Estimated by a model fitted to DFT

| compound | theory | work of separation [J/m²] |
|---|---|---|
| trigonal TiSe2(0001)/cubic Pd13Te3(111) junction | estimated r2SCAN+rVV10 | 1.32 |